A fitted model's guesses for known or invented materials (not simulated directly)

Task: estimate the ML-HSE result for K9La12Nb6Sb3O47 [Cc].
Answer: predicted band gap 3.8 eV

Task: estimate the ML-HSE result for Li$_3$Ir$_2$H$_9$ [P6$_3$/mmc].
Answer: predicted band gap 3.1 eV

Q: What does ML-HSE give for AlV4Ga3O16 [Pc]?
A: The predicted band gap is 4.5 eV.

Q: What does ML-HSE give for C$_{30}$H$_{24}$VN$_4$O$_8$ [P$\bar{1}$]?
A: The predicted band gap is 3.0 eV.